Approximate values: calculated results with some random noise added.

The transition level above valence band (0/-1) for the (Hf_{Y}–F_{O}) defect complex in cubic Y2O3 (Ia-3, No. 206), according to approximate r²SCAN, is about 4.78 eV.
For the (Y_{Hf}–Y_{Hf}) defect complex in monoclinic HfO2, the transition level above valence band (-1/-2) expected from approximate PBE0 is about 1.5 eV.
Our approximate HSE estimate of the transition level above valence band (-2/-3) for the (Mg_{Si}–Ga_{Si}) defect complex in low quartz (SiO2) (remark: Ga_Si–Mg_Si(-3) may not be converged) is about 4.98 eV.
If you need the transition level above valence band (+2/+1) for the (V_{O}–Al_{Zr}) defect complex in ZrHfO4 (Pc, No. 7, an ordered alloy), approximate HSE gives about 0.63 eV.
Approximate HSE transition level above valence band (+1/0) for Sr on Hf's site next to Ta on Hf's site in monoclinic HfO2 (P21/c) (remark: the host may rearrange around Sr_Hf–Ta_Hf(+1)): about 0.67 eV.
With approximate PBE0, the transition level above valence band (+4/+3) for the (V_{O}–V_{O}) defect complex in A-type La2O3 (remark: v_O–v_O(+4) may not be converged) is about 3.40 eV.
Using approximate PBE0, we find that the transition level above valence band (+1/0) for the (Sc_{Hf}–Sc_{Hf}) defect complex in baddeleyite-type HfO2 (remark: the host may rearrange around Sc_Hf–Sc_Hf(+1)) is 1.1 eV.
In this work, the transition level above valence band (+2/+1) for the (H_{i}–Ag_{Si}) defect complex in Si (remark: at or just beyond a band edge in HSE06) at the approximate HSE level is about -0.2 eV.
The approximate r²SCAN data give the transition level above valence band (-1/-2) for Ca on Ga's site next to interstitial F in wurtzite GaN (P63mc) (remark: Ca_Ga–F_i can rearrange into a lower defect) as 0.81 eV.
[approximate HSE] The transition level above valence band (0/-1) for the Zn_{Sn} defect in rutile SnO2 (P42/mnm, No. 136) is 0.94 eV.
The transition level above valence band (+1/0) for the (Ga_{In}–Ga_{In}) defect complex in bixbyite In2O3 (Ia-3, No. 206), according to approximate r²SCAN, is -0.15 eV.
Our approximate r²SCAN estimate of the transition level above valence band (0/-2) for the (H_{i}–Ga_{Mg}) defect complex in MgO is about 5.10 eV.
